Machine-learning estimates, not calculations

monoclinic HfO2, nearest-neighbor pair of an extra, interstitial lithium atom and silicon at a hafnium site; ML-HSE06; complex binding energy for total charge -1 1.45 eV
wurtzite GaN [P63mc], interstitial nickel beside boron substituting for gallium; ML-estimated HSE06; fixed-charge binding energy (q = +2) 1.03 eV